Machine-learning estimates, not calculations

Task: estimate the ML-predicted HSE06 result for Sn on Ga's site next to interstitial N in wurtzite GaN (P63mc) (remark: shallow levels aren't counted).
Answer: +1/0 ionization level above the VBM 1.79 eV